Crystal; Symmetry; Case; Method; Remark; Result
barium-boron glass (68 at.% Ba and 32 at.% B, ρ = 2.551 g/cm³); -; -; ML-r²SCAN; a learned potential made the glass; static dielectric constant 15
amorphous In73Sn18Mg9 oxide; -; -; ML-r²SCAN; a learned potential made the glass; static dielectric constant 16
AgCoGa2S4; I-4, tetragonal; Pr-for-Ag substitution, optimal growth conditions for forming the defect; ML-r²SCAN with HSE06 band edges; further charges may be stable; formation energy with Fermi level in mid gap 2.6 eV
GaAs0.5Sb0.5/In0.8125Al0.1875As on InP(110); -; -; ML-HSE06 + spin-orbit coupling; this method failed a lab check; electron barrier from the first layer into the second -0.3 eV